Machine-learning estimates, not calculations

{"formula": "FePt(100)/Ni₂In₃(011̄1)", "xc": "surrogate r²SCAN+rVV10", "ideal work of separation (W_sep) [J m⁻²]": 3}
{"formula": "HfGe₂(010)/Nb₂AlC(0001)", "xc": "surrogate r²SCAN+rVV10", "ideal work of separation (W_sep) [J m⁻²]": 4.6}
{"formula": "Tl(101̄0)/NiSi₂(110)", "xc": "surrogate r²SCAN+rVV10", "ideal work of separation (W_sep) [J m⁻²]": 1.1}
{"formula": "Ti(0001)/TiO₂(101) (I4₁/amd)", "xc": "surrogate r²SCAN+rVV10", "remark": "this method failed a lab check: work of separation", "ideal work of separation (W_sep) [J m⁻²]": 3.3}
{"formula": "FeCo(110)/HfMo₂(110)", "xc": "surrogate r²SCAN+rVV10", "ideal work of separation (W_sep) [J m⁻²]": 4.4}
{"formula": "AuSn(101̄1)/Ba₂ZrO₄(001)", "xc": "surrogate r²SCAN+rVV10", "remark": "this method failed a lab check: work of separation", "ideal work of separation (W_sep) [J m⁻²]": 0.9}
{"formula": "P4/nmm ZrS(001) on Fm-3m Pd(110)", "xc": "surrogate r²SCAN+rVV10", "ideal work of separation (W_sep) [J m⁻²]": 2.3}
{"formula": "ThTe(111)/cubic ZnS(110)", "xc": "surrogate r²SCAN+rVV10", "remark": "this method failed a lab check: work of separation", "ideal work of separation (W_sep) [J m⁻²]": 1.5}